Machine-learning estimates, not calculations

Mo (100) on a V2O5 (001) substrate by ML-r2SCAN+rVV10 (remark: this method failed a lab check: work of separation) → work per unit area to separate the interface into two free surfaces 2.94 J m⁻²